Approximate values from a learned model for possibly hypothetical materials:

[ML-r²SCAN with hybrid band edges] GaN covered by a-B0.7Fe0.3O1.5 (remark: a learned potential made the glass; this method failed a lab check): electron barrier = 2.44 eV
[ML-r²SCAN with hybrid band edges] InP covered by a-Sc0.7Ga0.3O1.5 (remark: a learned potential made the glass; this method failed a lab check): electron barrier = 2.22 eV
[ML-r²SCAN with hybrid band edges] amorphous La0.7Ca0.3O1.35 on InGaAs2 (remark: a learned potential made the glass; this method failed a lab check): electron barrier = 2.60 eV
[ML-r²SCAN with hybrid band edges] 1L-MoSe2 covered by a-Be0.5Hf0.5O0.91N0.39 (remark: a learned potential made the glass; this method failed a lab check): electron barrier = 2.03 eV